According to ML-r2SCAN+rVV10 with HSE06 band edges, TiTe₂ (0001) (P3̄m1) deposited on BeSe (110) (F4̄3m) (remark: this method failed a lab check) has an electron barrier of 1.8 eV.
At the ML-r2SCAN+rVV10 with HSE06 band edges level, Nb (110) (Im3̄m) deposited on Bi₂Se₃O₁₀ (110) (C2/c) (remark: this method failed a lab check) shows an electron barrier of 1.5 eV.
At the ML-r2SCAN+rVV10 with HSE06 band edges level, HfIr₃ (111) (Pm3̄m) deposited on FeP₂ (001) (Pnnm) (remark: this method failed a lab check) shows an electron barrier of 0.8 eV.
According to ML-r2SCAN+rVV10 with HSE06 band edges, P63/mmc Tb(0001) on Pm-3m SrTiO3(110) (remark: this method failed a lab check; 4f levels left out) has an electron barrier of 0.1 eV.
According to ML-r2SCAN+rVV10 with HSE06 band edges, Fm-3m Rh(100) on P63/mmc AgCoO2(0001) (remark: this method failed a lab check) has an electron barrier of 1.6 eV.
At the ML-r2SCAN+rVV10 with HSE06 band edges level, WN (101̄2) (P6̄m2) deposited on NaYS₂ (101̄4) (R3̄m), lattice match 2 (remark: this method failed a lab check) shows an electron barrier of 0.6 eV.
At the ML-r2SCAN+rVV10 with HSE06 band edges level, TiSi₂ (111) (Fddd) deposited on HfS₃ (001) (P2₁/m) (remark: this method failed a lab check) shows an electron barrier of 0.2 eV.
According to ML-r2SCAN+rVV10 with HSE06 band edges, IrSi (010) (Pnma) deposited on BaSnO₃ (110) (Pm3̄m) (remark: this method failed a lab check) has an electron barrier of -0.5 eV.